* GaP/AlAs on GaP(001): ML-HSE06+SOC estimated second layer's gap 1.57 eV